Q: What does ML-r2SCAN meta-GGA give for an Y$_2$Ga$_4$AlAg(110) slab (P4/mmm)?
A: The surface energy is 1.07 J/m2.

Q: What does ML-r2SCAN+U give for Cr$_4$Ti$_5$SiO$_{18}$ (P$\bar{1}$)?
A: The mean electron effective mass is 4.9 m_e.

Task: estimate the ML-HSE06 hybrid DFT result for YScO$_3$ (P6$_3$cm).
Answer: electronic permittivity 3.73

Task: estimate the ML-r2SCAN+rVV10 result for amorphous Hf47Al33Si20 oxide (remark: a learned potential made the glass).
Answer: density 6.23 g/cm³

Task: estimate the ML-r2SCAN+rVV10 result for non-crystalline (B$_2$O$_3$)$_{0.504}$(HfO$_2$)$_{0.496}$ (remark: a learned potential made the glass).
Answer: density 4.78 g/cm³

Task: estimate the ML model of a learned potential result for non-crystalline (Y$_2$O$_3$)$_{0.303}$(TeO$_2$)$_{0.485}$(Al$_2$O$_3$)$_{0.212}$.
Answer: density 4.59 g/cm³

Q: What does ML-r2SCAN+rVV10 give for MgBeZnSe$_3$ (C2/c)?
A: The predicted band gap is 2.84 eV.

Q: What does an ML model of a learned potential give for non-crystalline (Al$_2$O$_3$)$_{0.447}$(Ta$_2$O$_5$)$_{0.307}$(SiO$_2$)$_{0.246}$?
A: The density is 4.64 g/cm³.

Task: estimate the ML-HSE06 with spin–orbit coupling result for the In$_{0.4375}$Ga$_{0.5625}$As/Al$_{0.1875}$Ga$_{0.8125}$As$_{0.75}$Sb$_{0.25}$ heterojunction, (001) orientation, at the in-plane lattice constant of GaAs (remark: this method failed a lab check).
Answer: hole barrier from the first layer into the second -0.13 eV

Q: What does ML-r2SCAN+rVV10 with HSE06 band edges give for a film of La$_3$TaO$_7$(110) on ZnSe(110)?
A: The valence offset (film less substrate) is -1.19 eV.

Q: What does ML-r2SCAN+rVV10 give for non-crystalline Si$_{31}$Se$_{69}$ (at.%) (remark: a learned potential made the glass)?
A: The Young's modulus is 12.2 GPa.

Q: What does ML-r2SCAN meta-GGA give for Pd$_3$PtS$_2$ (Pm)?
A: The shear modulus is 36.6 GPa.